Machine-learning estimates for possibly hypothetical materials (not simulated directly).

Calculations on Na9Hf6NiSn3Bi8 (P-62m) with ML-PBEsol + SOC yield a bulk resistivity at room temperature of 85 uOhm cm.
With ML-PBE0, we obtain for Sr3Fe2O8 (R-3m) an ε∞ of 4.2.
Calculations on the (111̄) surface of Ca₄Au₅Ge₃ (calcium gold germanide) (Cm, no. 8) with ML-r2SCAN+rVV10 yield a surface energy γ of 1.0 J m-2.
Calculations on the CuSbTeS (001) surface (Pnma, no. 62) with ML-r2SCAN+rVV10 yield an E_vac − E_VBM of 4.9 eV.
Calculations on Cr₁₄V₁₀Si₇C₂ (C2/m, no. 12) with ML-r2SCAN yield an ωp of 2.0 eV.
With ML-r2SCAN, we obtain for the A15 NiV₃ (110) surface a work function Φ of 4.0 eV.
Calculations on Be₄Al₂O₇ (beryllium aluminum oxide) (C222₁, no. 20) with ML-r2SCAN yield an estimated energy gap of 7.0 eV.
Calculations on the (213̄0) surface of Mg₂TaO₃ (magnesium tantalum oxide) (P6̄2m, no. 189) with ML-r2SCAN yield a surface energy γ of 1.5 J m-2.
Calculations on ordered Rb₀.₂₅K₀.₇₅O₂ (I4/mmm, no. 139) (at 300 kelvin) with ML-r2SCAN+U yield a monoisotopic lattice thermal conductivity of 1.1 W m-1 K-1.
Calculations on Na2TbYTi4S6O6 (P-1) with ML-r2SCAN+U, with HSE06's ε∞ yield a static dielectric constant of 30.
Calculations on the Mg₉Sb₄P₂ (110) surface (C2/m, no. 12) with ML-r2SCAN+rVV10 yield a surface energy γ of 0.7 J m-2.
With ML-RPBE, we obtain for the Al₂Si₆Pd₂₀Au (061) surface (Cmmm, no. 65) an adsorption energy of atomic hydrogen at the GGA-RPBE level of -0.3 eV.
With ML-r2SCAN, we obtain for the (010) surface of Tl₉Ag₂Pd₁₇Au₄ intermetallic (Cmmm, no. 65) a work function Φ of 4.4 eV.
Calculations on S on N's site in BN (P63/mmc) with ML-r2SCAN+rVV10 with HSE06 band edges (remark: further charges may be stable) yield an E(0/−1) - E_VBM of 4.6 eV.
With ML-r2SCAN, we obtain for LaAu intermetallic (Pnma, no. 62) (remark: without LO-TO splitting) a highest Γ-point phonon frequency of 120 cm-1.
Calculations on Ca₁₀S₄O₂₅P₂ (P1, no. 1) with ML-PBEsol+U yield a static dielectric constant of 12.